crystal, space group, method, transverse sound speed [km/s]
rhombohedral La3Pt7Au2, R-3m, ML-r2SCAN, 1.83
rhombohedral palladium monotelluride, R3m, ML-r2SCAN, 1.82
orthorhombic Sr2HgZrSe5, Cmc21, ML-r2SCAN+rVV10, 1.93
monoclinic SrCaGaSiN, P21/m, ML-r2SCAN, 3.25
tetragonal Ti2Ba2F, I4/mmm, ML-r2SCAN, 1.87
orthorhombic CrSGe, Fdd2, ML-r2SCAN, 2.97
tetragonal Zr2Co3Rh, P4/nmm, ML-r2SCAN, 2.75
Mg2Ni3O8, P-1, ML-r2SCAN+U, 3.87
Sn3Te2, I4/mmm, ML-r2SCAN+rVV10, 1.97
tetragonal HfV2Mn3, P4/mmm, ML-r2SCAN, 2.84
tetragonal NaAgO3, I422, ML-r2SCAN, 2.41
monoclinic Nb8Cr2Cu7Hg6Rh, C2/m, ML-r2SCAN, 1.96
orthorhombic Fe21Ni7RuW, Cmmm, ML-r2SCAN, 2.91
SrIn2O4, Fd-3m, ML-r2SCAN, 2.22
trigonal AgPtGa2, P-3m1, ML-r2SCAN, 1.41
Sc2Pt3Cu2, C2/m, ML-r2SCAN, 2.02
monoclinic La2Ag3Pt2, C2/m, ML-r2SCAN, 1.56
monoclinic La4NiSbAs2, P2/m, ML-r2SCAN+rVV10, 2.24
rhombohedral Ca3Ga4Bi, R-3m, ML-r2SCAN, 2.13
Mg3TaNb3H, C2/m, ML-r2SCAN, 2.57
HfIr2Cu, I4/mmm, ML-r2SCAN, 2.34
triclinic CdFe3Cr2(PO4)6, P1, ML-r2SCAN+U, 3.63
monoclinic Y2Al2GeSiC, Cm, ML-r2SCAN, 3.86
orthorhombic La3PdSi3, Imm2, ML-r2SCAN, 2.33